# Approximate values from a learned model (not first-principles results)

Calculations on a P6/mmm TaB₂(0001)/F4̄3m GaAs(100) stack with ML-r2SCAN+rVV10 with HSE06 band edges (remark: this method failed a lab check) yield an n-type Schottky barrier of 0.91 eV. Calculations on a P6/mmm AlB₂(0001)/Fm3̄m PbSe(111) stack with ML-r2SCAN+rVV10 with HSE06 band edges (remark: this method failed a lab check) yield an n-type Schottky barrier of 0.41 eV. With ML-r2SCAN+rVV10 with HSE06 band edges, we obtain for an I4₁md NbP(101)/Pnma YScO₃(110) stack (remark: this method failed a lab check) an n-type Schottky barrier of 2.67 eV. With ML-r2SCAN+rVV10 with HSE06 band edges, we obtain for a Fm3̄m DyH₂(111)/Pbca PdS₂(001) stack (remark: this method failed a lab check; 4f levels left out) an n-type Schottky barrier of 0.34 eV. With ML-r2SCAN+rVV10 with HSE06 band edges, we obtain for a Pmmn TaNi₃(001)/F4̄3m ScAuSn(100) stack (remark: this method failed a lab check) an n-type Schottky barrier of 0.36 eV. Calculations on an I4₁/amd Sn(101)/P3̄m1 HfS₂(0001) stack with ML-r2SCAN+rVV10 with HSE06 band edges (remark: this method failed a lab check) yield an n-type Schottky barrier of 0.26 eV. Calculations on Pm-3m FeNi3(110) on I-42d MgSiAs2(100) with ML-r2SCAN+rVV10 with HSE06 band edges (remark: this method failed a lab check) yield an n-type Schottky barrier of 0.97 eV. Calculations on a C2/m Ta₂Te₃(201̄)/Immm RbO(011) stack with ML-r2SCAN+rVV10 with HSE06 band edges (remark: this method failed a lab check) yield an n-type Schottky barrier of 2.59 eV. Calculations on P63/mmc Zr3Al3C5(0001) on I-42d AgGaSe2(101) with ML-r2SCAN+rVV10 with HSE06 band edges (remark: this method failed a lab check) yield an n-type Schottky barrier of 0.26 eV. Calculations on a P6₃/mmc Ti(101̄0)/R3̄m BaSiF₆(101̄0) stack with ML-r2SCAN+rVV10 with HSE06 band edges (remark: this method failed a lab check) yield an n-type Schottky barrier of 2.77 eV. With ML-r2SCAN+rVV10 with HSE06 band edges, we obtain for an I4/mcm Ta₂Ni(101)/Fm3̄m CdO(100) stack (remark: this method failed a lab check) an n-type Schottky barrier of -1.07 eV. Calculations on a Fm3̄m NbN(100)/R3̄m Bi₂Te₃(0001) stack with ML-r2SCAN+rVV10 with HSE06 band edges (remark: this method failed a lab check) yield an n-type Schottky barrier of -0.98 eV. Calculations on a Fm3̄m Al(111)/F4̄3m GaP(100) stack with ML-r2SCAN+rVV10 with HSE06 band edges (remark: this method failed a lab check) yield an n-type Schottky barrier of 1.48 eV. With ML-r2SCAN+rVV10 with HSE06 band edges, we obtain for Im-3m Fe(110) on Fm-3m CaS(100) (remark: this method failed a lab check) an n-type Schottky barrier of 0.55 eV. With ML-r2SCAN+rVV10 with HSE06 band edges, we obtain for an I4/mcm TiSb₂(110)/F4̄3m ZnTe(110) stack (remark: this method failed a lab check) an n-type Schottky barrier of 1.09 eV. Calculations on Fd-3m NdMg2(110) on P63/mmc MoS2(0001) with ML-r2SCAN+rVV10 with HSE06 band edges (remark: this method failed a lab check; 4f levels left out) yield an n-type Schottky barrier of 0.49 eV.